Surrogate-model predictions

At the ML-estimated HSE06 level, Ag on In's site next to Sn on In's site in InGaZnO4 [P2/m] (an ordered alloy) shows a binding energy (positive if they attract) (Ag_In(-2) + Sn_In(+1) → Ag_In–Sn_In(-1)) of 0.76 eV. At the estimated HSE06 level, an extra H atom between lattice sites in the first coordination shell of the F_i defect in sphalerite ZnTe shows a binding energy with the Fermi level at the conduction band's bottom of -0.24 eV. At the estimated HSE06 level, Fe on Zn's site next to N on O's site in wurtzite ZnO shows a pair binding energy (Fe_Zn(+1) + N_O(0) → Fe_Zn–N_O(+1)) of 0.8 eV. According to estimated HSE06, the first-neighbour pair formed by La at a site normally held by In and the Cr_i defect in CuAu-type InGaAs2 (an ordered alloy) has a binding energy (positive if they attract) (La_In(0) + Cr_i(+2) → La_In–Cr_i(+2)) of 0.19 eV. According to ML-estimated HSE06, interstitial sodium beside yttrium at a hafnium site in monoclinic HfO2 has a binding energy (positive if they attract) (Y_Hf(-1) + Na_i(+1) → Y_Hf–Na_i(0)) of 0.32 eV. At the estimated HSE06 level, Ca replacing a C atom next to a Ge_Si substitution in 4H-SiC shows a binding energy (positive if they attract) (Ca_C(0) + Ge_Si(0) → Ca_C–Ge_Si(0)) of 0.38 eV. At the ML-estimated HSE06 level, the nearest-neighbour pair of the N-on-O substitution and C at a site normally held by O in beta-Ga2O3 [C2/m] shows a binding energy (Fermi level at mid-gap) of 2.88 eV. According to ML-estimated HSE06, the Si_Al-Ti_Al complex in θ-Al2O3 [C2/m] has a binding energy (positive if they attract) (between neutral defects) of 1.2 eV. At the ML-HSE06 level, Ag on C's site next to interstitial Mn in C [Fd-3m] shows a pair binding energy at total charge -2 of 4.89 eV. According to ML-estimated HSE06, a hydrogen atom at an interstitial site beside manganese replacing a lanthanum atom in A-La2O3 has a binding energy of the pair in charge state -4 of -0.13 eV. According to ML-predicted HSE06, a complex of iron at a germanium site and oxygen on the germanium site in rutile GeO2 has an energy gain upon Fe_Ge(-1) + O_Ge(-2) → Fe_Ge–O_Ge(-3) of 0.04 eV. At the estimated HSE06 level, In-site Sb paired with a vanadium interstitial in bixbyite In2O3 shows an E_b for Sb_In•• + vanadium_i••• → (Sb_In-vanadium_i)••••• (positive if bound) of -1.76 eV. According to surrogate HSE06, Ge substituting for W and the Ge_W substitutional defect side by side in bulk 2H-WSe2 has a binding energy for E_F pinned at mid-gap of -0.14 eV. According to ML-predicted HSE06, the W_Hf-Zn_Hf complex in HfZrO4 [Pc] (an ordered alloy) has a binding energy (positive if they attract) (W_Hf(-3) + Zn_Hf(-2) → W_Hf–Zn_Hf(-5)) of -0.54 eV. According to surrogate HSE06, the C_N-Zn_Si complex in β-Si3N4 has a binding energy (positive if they attract) (C_N(+1) + Zn_Si(-1) → C_N–Zn_Si(0)) of 1.59 eV. According to ML-estimated HSE06, a nearest-neighbor pair of substitutional Te on the N sublattice and In substituting for Al in wurtzite AlN [P63mc] has a complex binding energy with E_F at mid-gap of 0.01 eV. According to ML-predicted HSE06, a rhenium atom occupying a magnesium site paired with a vacancy on the magnesium site in MgO [Fm-3m] has a binding energy of the pair in charge state +1 of 2.74 eV. At the estimated HSE06 level, As on S's site next to Fe on W's site in bulk 2H-WS2 shows a complex binding energy for total charge 0 of 0.25 eV. At the estimated HSE06 level, the nearest-neighbour pair of Nb on the Ga sublattice and O at a site normally held by N in wurtzite GaN shows a reaction energy gain for Nb_Ga(0) + O_N(+1) → Nb_Ga–O_N(+1) of 0.29 eV. According to ML-predicted HSE06, a Ca_Zn substitution next to an extra, interstitial Cu atom in zinc-blende ZnS [F-43m] has a neutral-state association energy of 0.24 eV. According to surrogate HSE06, the first-neighbour pair formed by an extra Be atom between lattice sites and B at a site normally held by Si in α-quartz SiO2 has an equilibrium binding energy at the valence band's top of 1.37 eV. According to ML-estimated HSE06, P on Ga's site next to interstitial Li in zinc-blende GaAs has a binding energy (positive if they attract) (P_Ga(0) + Li_i(+1) + 2 e⁻ → P_Ga–Li_i(-1)) of 0.44 eV. According to ML-estimated HSE06, In on Zn's site next to Sc on Zn's site in zinc-blende ZnSe [F-43m] has a binding energy of the neutral pair of -0.24 eV. According to ML-HSE06, one Pd atom in place of a host Si atom immediately neighbouring an interstitial F atom in diamond cubic Si [Fd-3m] has a binding energy associated with Pd_Si(0) + F_i(+1) → Pd_Si–F_i(+1) of 0.81 eV. According to estimated HSE06, the 1NN complex of an extra Li atom between lattice sites with Ta occupying one Be site in wurtzite BeO [P63mc] has a binding energy evaluated at mid-gap of -0.5 eV. According to ML-predicted HSE06, the Ba_Zr-Nb_Zr pair in monoclinic ZrO2 has a binding energy (positive if they attract) (between neutral defects) of 2.58 eV. According to estimated HSE06, the Ta_Ga-H_i complex in zinc-blende GaP has a defect-pair binding energy for Ta_Ga(+2) + H_i(+1) → Ta_Ga–H_i(+3) of -0.64 eV.